Estimates for ideal, clean interfaces

formula, functional, work of separation [J/m²]
Fd-3m Bi2Ir2O7(111) on P63/mmc Cr2AlC(0001), estimated r²SCAN+rVV10, 4.11